Crystal, Symmetry, Method, Bulk modulus [GPa]
monoclinic BiSb₃As₄Se₁₂, "Pm, #6", ML-r2SCAN+rVV10, 29.4
trigonal V₄SiC₃O₁₂, "P3̄m1, #164", ML-r2SCAN+U, 150
tetragonal RuNiB, "P4/mbm, #127", ML-r2SCAN, 295
Co3GaN3, P4/mmm, ML-r2SCAN, 169
LiTiO3·H2O, P1, ML-r2SCAN+rVV10, 63
tetragonal RuNb₂O₆, "P4₂/mnm, #136", ML-r2SCAN+U, 243
orthorhombic La₂CuZn₃, "Fmmm, #69", ML-r2SCAN, 60
tetragonal Gd₈NiSn₈Pd₇, "I4mm, #107", ML-PBEsol, 93
hexagonal ScPdB₃, "P6̄m2, #187", ML-r2SCAN, 202
triclinic ordered Zn₀.₅Cd₁.₅SiS₄, "P1̄, #2", ML-r2SCAN+rVV10, 39.9
hexagonal Ta₂V₃Sn, "P6₃/mmc, #194", ML-PBEsol, 192
Ba(PF6)2, P-4m2, ML-r2SCAN+rVV10, 20.4